Approximate values from a learned model for known or invented materials (not first-principles results).

With ML-r2SCAN, we obtain for Ag2AuSb (space group I4/mmm) an interband ε2 at 3 eV of 9.